| Crystal | Space group | Theory | Remark | Result |
|---|---|---|---|---|
| Ca2La4GaAg | P4/mmm | ML-r2SCAN | - | predicted electronic band gap 0.0 eV |
| ZrPt₃ on top of GaSb(110) | - | ML-r2SCAN | - | interface energy E_int 0.7 J/m2 |
| EuSi₂ on top of Si(001), with Sb segregation | - | ML-r2SCAN | - | interface energy E_int 1.0 J/m2 |
| BaRh₂O₃(OH)₂·7H₂O | P-1, triclinic | ML-r²SCAN+U+rVV10 | - | formation enthalpy -1.2 eV/atom |
| glassy As–Te–S (56 at.% As, 10 at.% Te and 34 at.% S) | - | ML-r²SCAN+rVV10 | a learned potential made the glass | elastic modulus 18 GPa |
| CoAl(110) on Li2SiO3(100) (lithium metasilicate structure) | - | ML-r²SCAN+rVV10 | this method failed a lab check | W_sep 0.5 J/m2 |
| Zr₃Co₃Al(111) | Cmcm, orthorhombic | ML-r2SCAN | - | E_surf 2.0 J/m2 |
| Be₃MoS₆ | P-1, triclinic | ML-r2SCAN | - | B_0 33 GPa |